Cs$_{2}$Zn$_{3}$S$_{4}$ (Ibam, no. 72) by ML-DFT (r2SCAN) -> Fröhlich polaron constant α of conduction electrons 1.49
CaMgGe (P4/nmm) by ML-DFT (r2SCAN) -> first-moment Debye temperature 332 K